{"compound": "RbMgVBr6", "space_group": "C2", "method": "ML-r2SCAN+U+rVV10", "hole mass [m_e]": 8.4}
{"compound": "thallium tetrachloroaurate", "space_group": "C2/c, #15", "method": "ML-r2SCAN", "hole mass [m_e]": 2.13}
{"compound": "LaPrH6O6", "space_group": "C2", "method": "ML-r2SCAN", "hole mass [m_e]": 2.40}
{"compound": "Cs₃BrF₂", "space_group": "P2₁/m, #11", "method": "ML-r2SCAN+rVV10", "hole mass [m_e]": 5.3}
{"compound": "Cu₃Bi₂Cs₃S₆", "space_group": "C2/m, #12", "method": "ML-r2SCAN", "hole mass [m_e]": 2.02}
{"compound": "AgY₃SiS₇", "space_group": "R3, #146", "method": "ML-r2SCAN+rVV10, without spin-orbit coupling, averaged at 300 K, over all directions", "mean hole mass [mₑ]": 1.69}
{"compound": "Ca3MnFe2O8", "space_group": "P21", "method": "ML-r2SCAN+U, without spin-orbit coupling, averaged at 300 K, over all directions", "mean hole mass [mₑ]": 1.60}
{"compound": "TcYBaN₄", "space_group": "P2₁/m, #11", "method": "ML-r2SCAN", "hole mass [m_e]": 3.5}
{"compound": "Li2MgFeO4", "space_group": "P2/c", "method": "ML-r2SCAN+U", "hole mass [m_e]": 4.2}
{"compound": "Sn₂Ca₂RbCs₃Br₁₂", "space_group": "Fm3̄m, #225", "method": "ML-r2SCAN+rVV10", "hole mass [m_e]": 0.99}
{"compound": "InYS₂", "space_group": "C2, #5", "method": "ML-r2SCAN+rVV10", "hole mass [m_e]": 0.34}
{"compound": "SnTiF₆", "space_group": "C2/m, #12", "method": "ML-r2SCAN", "hole mass [m_e]": 0.95}
{"compound": "In₂MgGeN₄", "space_group": "I4̄, #82", "method": "ML-HSE06 with spin-orbit coupling where it matters, averaged at 300 K, over all directions", "mean hole mass in HSE06 [mₑ]": 1.21}
{"compound": "SnGaRbF₆", "space_group": "P3, #143", "method": "ML-r2SCAN", "hole mass [m_e]": 4.2}
{"compound": "SrMgZrTiO6", "space_group": "F-43m", "method": "ML-r2SCAN", "hole mass [m_e]": 1.81}
{"compound": "CrTlCsF₆", "space_group": "P312, #149", "method": "ML-r2SCAN+U+rVV10", "hole mass [m_e]": 17.1}
{"compound": "RhBi₂₄Sb₇Se₄₈", "space_group": "Cm, #8", "method": "ML-r2SCAN+rVV10", "hole mass [m_e]": 2.18}
{"compound": "Zn8Te7Se", "space_group": "P-42m", "method": "ML-HSE06 with spin-orbit coupling where it matters, averaged at 300 K, over all directions", "mean hole mass in HSE06 [mₑ]": 0.47}
{"compound": "SrCe3Cr8C16O48", "space_group": "P2/m", "method": "ML-r2SCAN+U", "hole mass [m_e]": 34}
{"compound": "Rb3Ta6SeBr17", "space_group": "C2/c", "method": "ML-r2SCAN+rVV10", "hole mass [m_e]": 6.2}
{"compound": "NpBi₂Rb₃Te₆", "space_group": "C2/m, #12", "method": "ML-r2SCAN+rVV10", "hole mass [m_e]": 6.0}
{"compound": "Ca₁₅PoS₁₄", "space_group": "P6₃/mmc, #194", "method": "ML-HSE06 with spin-orbit coupling where it matters, averaged at 300 K, over all directions", "mean hole mass in HSE06 [mₑ]": 0.71}
{"compound": "V₂ScRb₂KO₈", "space_group": "P3̄m1, #164", "method": "ML-r2SCAN", "hole mass [m_e]": 3.06}
{"compound": "OsFr₂Br₆", "space_group": "Fm3̄m, #225", "method": "ML-r2SCAN+rVV10", "hole mass [m_e]": 5.5}